Machine-learning estimates, not calculations

At the surrogate r2SCAN+rVV10 level, fcc Th(110) grown on hexagonal NbSe2(0001) shows a work of separation of 2.2 J/m². At the surrogate r2SCAN+rVV10 level, P63/mmc InGaO3(0001) on Pnma SrCO3(001) shows a work of separation of 0.9 J/m². At the surrogate r2SCAN+rVV10 level, P4/mmm SrNb4O6(001) on Fm-3m Rh2P(100) shows a work of separation of 2.3 J/m². At the surrogate r2SCAN+rVV10 level, fcc Al(111) grown on ZrSi2-type HfGe2(010) shows a work of separation of 2.2 J/m².